- fluorite-type NiSi2(110) grown on orthorhombic Si2N2O(100): ML-r2SCAN+rVV10 (remark: this method failed a lab check) work of separation 2.36 J/m²
- EuCrO5H [P21/c]: ML-r²SCAN hole mass 9.5 m_e
- ScTa8SnC10 [P4/nbm]: ML-r²SCAN shear modulus 186 GPa
- Bi7YLa7IO32 [P1]: ML-r²SCAN bulk modulus 117 GPa
- KInC2O6 [R-3]: ML-r²SCAN (remark: without LO-TO splitting) highest zone-center phonon frequency 1472 cm-1
- Al3LaAc2O9(10-11) surface [R-3]: ML-r²SCAN ionization energy 5.83 eV
- Ra2Rb2O3 [C2/m]: ML-r2SCAN+rVV10 mean electron effective mass 0.42 m_e
- Ca8V15O32As [C2]: ML-r2SCAN+U formation energy -2.72 eV/atom
- ZnCN2 [I-42d]: ML-r2SCAN+rVV10 static dielectric constant 6.7
- Ca4GeP4 [P-43n]: ML-r2SCAN+rVV10 mean lattice thermal conductivity with one isotope of each element at 300 K by the Boltzmann equation in r2SCAN 3.7 W/(m K)
- barium metasilicate (BaSiO3) [C2/c], N incorporated on the O sublattice (N_O), under the most favorable growth conditions for the defect: ML-r2SCAN with HSE06 band edges (remark: further charges may be stable) formation energy with Fermi level in mid gap 1.51 eV
- CdAl2O7B2 [R32]: ML-r2SCAN, quasi-harmonic to first order mean linear thermal expansion at 300 K by r2SCAN 1.3 10⁻⁶/K
- SnZr4C2Te [P-6m2], vacancy-mediated Zr self-diffusion, path: the easiest: ML-r2SCAN on a learned potential's paths migration barrier 2.91 eV
- W2ZnCaN4 [P-3m1]: ML-r²SCAN (remark: without LO-TO splitting) highest zone-center phonon frequency 772 cm-1
- ScCoCa3O6(10-17) surface [R-3c], from the bulk band edges: ML-HSE ionization energy 5.71 eV
- calcium chromate(V) (Ca3Cr2O8) [C2]: ML-HSE estimated band gap 2.17 eV
- NaCdAlSb2 [Pnma]: ML-HSE06+D3 estimated band gap 0.64 eV
- Lu5Mg2AgSe10 [R-3m], (0001) surface, from the bulk band edges: ML-HSE ionization energy 5.61 eV
- In3Rh2Li3 [R3m]: an ML model of the bands' velocities (r2SCAN, with PBEsol's spin-orbit correction) plasma energy in r2SCAN 5.25 eV
- monolayer ZrNCl on Sn(101): ML-r2SCAN+rVV10 with HSE06 band edges (remark: this method failed a lab check) electron barrier 0.18 eV
- CuRb2Br2Cl2(0 0 1) surface [Cmce], from the bulk band edges: ML-r2SCAN+rVV10 ionization energy 6.42 eV
- Ag4Al8Mg11(0 1 0) surface [P21/m]: ML-r²SCAN work function 3.95 eV
- CuSi2O5 [P21/c]: ML-r2SCAN+U mean electron effective mass 28 m_e
- BaAgBi [P63/mmc]: ML-r2SCAN+rVV10 plasma frequency 0.53 eV
- TiO2(101) (I41/amd) contacted by B2 VTc(110): ML-r2SCAN+rVV10 with HSE06 band edges (remark: this method failed a lab check) electron barrier 0.16 eV
- NbTe2IrSe2 [Cm]: ML-r2SCAN+rVV10 bulk modulus 39.9 GPa
- KMoO6P [Fddd]: ML-r2SCAN+U (remark: without LO-TO splitting) highest zone-center phonon frequency 1152 cm-1
- Zn2Ga4Se5S3 [Cm]: ML-r2SCAN+rVV10 mean electron effective mass 0.195 m_e
- cubic RbCaF3(100)/trigonal BaMg2Bi2(10-11), coincidence cell 2: ML-r2SCAN+rVV10 with HSE06 band edges valence offset (film less substrate) -6.77 eV
- AgCaSb [Pnma], interstitial H atom (H_i): ML-r2SCAN with HSE06 band edges (remark: further charges may be stable) transition level above valence band (0/-1) 0.00 eV
- IrOsSrSi2 [I-4m2]: ML-r²SCAN plasma frequency 4.06 eV
- copper germanium sulphide (Cu2GeS3) [Cc]: ML-r2SCAN+rVV10 estimated band gap 0.44 eV